ML-r²SCAN+rVV10 predicts that a-As0.52Se0.4Ag0.08 (remark: a learned potential made the glass) has a density of 5.01 g/cm³.
ML-r²SCAN+rVV10 predicts that La2O3(0001) covered by Ni(111) (remark: this method failed a lab check) has a work of separation of 1.32 J/m².
ML-r2SCAN gives C10H7F2N3O (No. 2) an electronic permittivity by r2SCAN of 2.88.
ML-r2SCAN predicts that a DyNiAl2(310) slab (No. 63) has a work function of 3.87 eV.